Estimates, from a fitted model

ML-estimated compression modulus [GPa]
Pd$_{9}$Ga, 190
Y$_{2}$Ti, 52
CuMg(CO$_{3}$)$_{2}$, 100
P4Y3, 90
BaRu4P12, 170
K$_{0.3}$Hg$_{1.7}$SO$_{4}$, 39
Ca$_{13}$TiSi$_{3}$As$_{6}$O$_{12}$, 69
Na2Zn0.06Mg0.94Sn, 26